Machine-learning estimates for real and hypothetical materials (not first-principles results)

orthorhombic GaAlSr$_{2}$Te$_{5}$ in Cmc2$_{1}$, vacancy on the tellurium sublattice, optimal growth conditions for forming the defect | ML-r2SCAN with HSE06 band edges (remark: further charges may be stable) | formation energy with Fermi level in mid gap 1.36 eV
tetragonal Sn$_{16}$NiCo$_{3}$ in P$\bar{4}$m2 | ML-r2SCAN | bulk modulus 68 GPa
tetragonal NbZnBiO$_{6}$ in P$\bar{4}$2$_{1}$m | ML-r2SCAN | shear modulus 70 GPa
La4Fe3Al16 in P4/mmm | ML-PBEsol | resistivity at 300 K 88 μΩ cm
P-4m2 AlInP2(112) [zincblende (110)] on Cmc21 Si2N2O(100) | ML-r2SCAN+rVV10 with HSE06 band edges | valence offset (film less substrate) 1.80 eV
orthorhombic Zn$_{2}$Al$_{2}$Se$_{2}$S$_{3}$ in Pnma, paired S-on-Al and Al-on-S antisites, charge: 0 | ML-r2SCAN | energy to exchange two nearby atoms 4.94 eV
monoclinic UCsP$_{3}$O$_{11}$ in P2$_{1}$/c | ML-r2SCAN | predicted band gap 2.56 eV
amorphous SiO$_{2}$/HfO$_{2}$ with a mixed-oxide dipole layer (50% Al, 50% Ti) | ML-r2SCAN (remark: a learned potential made the glass; this method failed a lab check; the HfO2 is largely crystalline) | threshold shift 0.081 V
tetragonal SnPtGa$_{2}$ in P4/mmm | ML-r2SCAN | predicted band gap 0.00 eV
amorphous Se$_{71}$Sb$_{23}$Ge$_{6}$ | ML-r2SCAN (remark: a learned potential made the glass) | static dielectric constant 18.2
amorphous BaO-SiO$_{2}$-Al$_{2}$O$_{3}$-Ta$_{2}$O$_{5}$ (45.5 mol% SiO$_{2}$, 4.2 mol% Al$_{2}$O$_{3}$ and 1.6 mol% Ta$_{2}$O$_{5}$, balance BaO) | ML-r2SCAN+rVV10 (remark: a learned potential made the glass) | formation energy -3.21 eV/atom
interface of ZnO with AlInN (Al content 87.5%), (0001) orientation, at the in-plane lattice constant of GaN | ML-HSE06 + spin-orbit coupling (remark: this method failed a lab check) | electron barrier from the first layer into the second 1.08 eV